At the ML-r²SCAN with HSE06 band edges level, an Al-site vacancy in CdAl4S7 (#1) (in the growth that favours it most) (remark: further charges may be stable) shows a defect formation energy E^f for a mid-gap Fermi level of 1.91 eV. According to ML-r²SCAN+rVV10 with HSE06 band edges, Dy replacing Ge in Ge3TeSe2 (#156) (in the growth that favours it most) (remark: further charges may be stable) has a defect formation energy E^f for a mid-gap Fermi level of 1.03 eV.